A fitted model's guesses (not simulated directly).

Within ML-r2SCAN+rVV10 with HSE06 band edges, the YSi(111)/Cu3TaS4(110) interface (remark: this method failed a lab check) is found to have an electron injection barrier of 1.04 eV.

Sr3CaB8O16 (P-1) was studied in ML-r²SCAN, where its static dielectric constant κ equals 6.8.

Within ML-r2SCAN with HSE06's shift, La-Si-Hf-O glass (cation ratio La:Si:Hf = 61:25:14) (remark: a learned potential made the glass; this method failed a lab check) is found to have an estimated E_Tauc of 5.64 eV.

ZrTa3C4(10-1) surface (C2/m) was studied in ML-r²SCAN, where its E_vac − E_F equals 3.35 eV.

Within ML-r²SCAN, BaUIr4 (I4/mmm) is found to have a heat of formation of -0.49 eV atom⁻¹.

Ce8TaV7O32 (P1) was studied in ML-HSE06, where its estimated band gap E_g equals 1.91 eV.

Within ML-r2SCAN+D4, Ga6Ge2Se3S9 (P4/mmm) is found to have a K_0 of 41.4 GPa.

Within an ML model of the study of a defect (r2SCAN, against HSE06's band edges), a tellurium substitutional on iodine in Al2PI2Br (I-42d) (remark: further charges may be stable) is found to have a ΔH_f of the defect at E_F = E_VBM + E_g/2 in its most favorable growth limit of 0.71 eV.

La4GeSb(111) surface (Pnma) was studied in ML-r²SCAN, where its E_vac − E_F equals 2.70 eV.

Pt5AlSi2 (Pmm2) was studied in ML-PBEsol, where its shear modulus equals 65 GPa.

MnPS3(001) with a SmSI(0001) overlayer was studied in ML-r2SCAN+rVV10 (remark: this method failed a lab check), where its interface separation energy equals 0.19 J/m2.

Within ML-r²SCAN, ThIr2As(101) surface (Cmcm) is found to have an E_vac − E_F of 3.90 eV.

Ba(PF6)Cl (R3m) was studied in ML-r²SCAN, where its ε_∞ equals 2.17.

Within an ML model of the study of a defect (r2SCAN, against HSE06's band edges), a zinc interstitial in Ba4Sn4O11 (P1) (remark: further charges may be stable) is found to have a ΔH_f of the defect at E_F = E_VBM + E_g/2 in its most favorable growth limit of 3.02 eV.

Within ML-r2SCAN with HSE06's shift, B-doped Ta2O5 glass (8 cation % B) (remark: a learned potential made the glass; this method failed a lab check) is found to have an estimated E_Tauc of 4.69 eV.

Within ML-r²SCAN, Ho7Al7CuNi7Pt5 (P-62m) is found to have a plasma frequency of 3.32 eV.

Within an ML model of a learned potential, arsenic-antimony-tellurium glass (41 at.% As, 14 at.% Sb and 45 at.% Te) is found to have a mass density ρ_m of 5.53 g/cm3.

Ca5Y7Al16Cr2Si2O48 (P1) was studied in ML-HSE06, where its estimated band gap E_g equals 2.02 eV.

O migration by the vacancy mechanism in Mg2HfO4 (P4122) (charge: -2, path: the easiest) was studied in ML-r2SCAN on a learned potential's paths, where its migration barrier equals 0.96 eV.

Within ML-r²SCAN, La6CoPtIn2 (P-1) is found to have an estimated band gap E_g of 0.00 eV.

Within ML-r2SCAN+rVV10, W/Ge/Ga-doped SrO glass (9 cation % W, 4 cation % Ge and 3 cation % Ga) (remark: a learned potential made the glass) is found to have a material density of 4.82 g/cm3.

Within ML-r²SCAN, amorphous In66Mg34 oxide (remark: a learned potential made the glass) is found to have a low-frequency dielectric constant of 14.2.

Within ML-r2SCAN+rVV10 with HSE06 band edges, the ZrS2(0001)/LiI(111) interface is found to have a hole barrier from ZrS2 into LiI of -1.07 eV.

TlPaBr6 (R-3) was studied in ML-HSE06, where its estimated band gap E_g equals 2.98 eV.